Properties predicted by machine learning.

The (0001) surface of AgSiI (P-3m1) was studied in ML-r2SCAN, where its E_vac − E_F equals 4.94 eV.
tetragonal LaAu2BaSi (I-4, tetragonal) was studied in ML-r2SCAN, where its plasma energy equals 2.14 eV.